Surrogate-model predictions

Crystal & Space group & Case & Functional & Result \\
\hline
α-Al2O3 & - & Zn_Al + V_Al complex, q = -3 & ML-predicted r2SCAN & migration barrier 2.43 eV \\
SiC & F-43m & -1 state of the N interstitial, 3C & estimated HSE06 & energy barrier for diffusion (excluding formation) 2.47 eV \\